Approximate values: calculated results with some random noise added.

The metastable charge-state transition level (-1/-2) referenced to the VBM obtained with approximate hybrid DFT (HSE06) for a hafnium vacancy next to fluorine incorporated on the oxygen sublattice in hafnium silicate (I41/amd, #141) is 2.08 eV.
In the case of a vertical SnS2/GaS heterostructure of monolayers (remark: this method failed a lab check: barrier for holes), the VBO (GaS relative to SnS2) from approximate r²SCAN+rVV10 with HSE06 band edges is about 0.99 eV.
With exchange and correlation described by approximate hybrid DFT (HSE06), the charge-state transition level (+1/0) referenced to the VBM for Al on Si's site next to Mg on Si's site in alpha-quartz SiO2 (P3221) (remark: the host may rearrange around Al_Si–Mg_Si(+1); the host may rearrange around Al_Si–Mg_Si(0)) is about 1.1 eV.
For the nitrogen interstitial next to phosphorus incorporated on the silicon sublattice in 4H-silicon carbide (remark: N_i can rearrange into a lower defect), the complex binding energy (neutral defects, energy cost of separating the pair) at the approximate hybrid DFT (HSE06) level of theory is 1.91 eV.
The approximate DFT (r2SCAN) solute segregation energy ΔE_seg referenced to a bulk-like site in Ge for Zn in place of Ge or Si at the interface of Ge on Si0.25Ge0.75(001) (1.59×10¹⁴ per cm²) (remark: the alloy is an ordered stand-in) is about 0.04 eV.
What does approximate DFT (r2SCAN) give for the charge-state transition level (-1/-2) referenced to the VBM of titanium incorporated on the hafnium sublattice next to nitrogen incorporated on the oxygen sublattice in zircon-type hafnium silicate? 4.9 eV.
Q: What is the approximate DFT (r2SCAN) charge-state transition level (-1/-2) referenced to the VBM for substitutional silver in silicon? A: 1.3 eV.
For the ΔΦ_Bn for the As-on-Si defect in atomic layer 2 (site 1, next to 4 Si atoms) of the Si/amorphous Ti0.50Si0.50 junction, sample 15, the approximate HSE06 + spin-orbit coupling value is about -0.33 eV.
At the approximate hybrid DFT (HSE06) level, the charge-state transition level (0/-1) under the CBM for the oxygen interstitial next to aluminum incorporated on the silicon sublattice in β-silicon nitride is 5.79 eV.
The highest solute-jump saddle-point energy E_sp for the germanium–vacancy pair moving on the lanthanum sublattice in hexagonal lanthanum oxide (doubly negative) (remark: The lowest form's or the saddle's largest moves, in the smaller cell and then in HSE06, add up to over 0.8 Å, so HSE06's value is less sure), according to approximate hybrid DFT (HSE06), is about 1.65 eV.
For C in place of As or P at the interface of In0.5Ga0.5P on GaAs(001) (1.56×10¹⁴ per cm²), approximate DFT (r2SCAN) gives the substitutional impurity energy on the arsenic site in the bulk region of GaAs, referenced to the principal interface site as 0.02 eV.
